Surrogate-model predictions for known or invented materials:

We ran ML-r²SCAN+rVV10 on a rutile RuO2(110)/cubic CsPbCl3(100) stack, fit 3 (remark: this method failed a lab check) and found that its work of separation is 0.83 J m⁻². We ran ML-HSE on the (101) surface of SnGe7P16 [No. 10] (from the bulk band edges) and found that its valence band maximum below the vacuum level is 5.36 eV.